Q: What does ML-HSE06 + SOC give for the gallium antimonide/In0.4375Al0.5625As0.1875Sb0.8125 heterojunction grown on InP(001) (remark: this method failed a lab check)?
A: The valence-band edge of GaSb above that of In0.4375Al0.5625As0.1875Sb0.8125 is 0.27 eV.

Task: estimate the ML-HSE06 + SOC result for GaAs0.25Sb0.75/In0.5Ga0.5As on InAs(001) (remark: this method failed a lab check).
Answer: valence-band edge of GaAs0.25Sb0.75 above that of In0.5Ga0.5As 0.36 eV

Task: estimate the ML-HSE06 + SOC result for In0.125Al0.6875Ga0.1875N/Al0.9375Ga0.0625N on GaN(0001) (remark: this method failed a lab check).
Answer: valence-band edge of In0.125Al0.6875Ga0.1875N above that of Al0.9375Ga0.0625N 0.15 eV

Q: What does ML-HSE06 + SOC give for the InGaAs (In fraction 0.5625)/aluminum arsenide heterojunction grown on InP0.625Sb0.375(001) (remark: this method failed a lab check)?
A: The valence-band edge of In0.5625Ga0.4375As above that of AlAs is 0.32 eV.

Q: What does ML-HSE06 + SOC give for the InGaAs (In fraction 0.4375)/zinc telluride heterojunction grown on CdTe(001) (remark: this method failed a lab check)?
A: The valence-band edge of In0.4375Ga0.5625As above that of ZnTe is 0.35 eV.

Q: What does ML-HSE06 + SOC give for the InGaAs (In fraction 0.5)/Al0.375Ga0.625As0.8125Sb0.1875 heterojunction grown on InP(001) (remark: this method failed a lab check)?
A: The valence-band edge of In0.5Ga0.5As above that of Al0.375Ga0.625As0.8125Sb0.1875 is -0.09 eV.

Q: What does ML-HSE06 + SOC give for In0.125Al0.125Ga0.75As0.375P0.625/Si0.8125Ge0.1875 on Si(110) (remark: this method failed a lab check)?
A: The valence-band edge of In0.125Al0.125Ga0.75As0.375P0.625 above that of Si0.8125Ge0.1875 is -0.05 eV.

Q: What does ML-HSE06 + SOC give for the SiGe (Ge fraction 0.0625)/SiGe (Ge fraction 0.53125) heterojunction grown on Si(001) (remark: this method failed a lab check)?
A: The valence-band edge of Si0.9375Ge0.0625 above that of Si0.46875Ge0.53125 is -0.49 eV.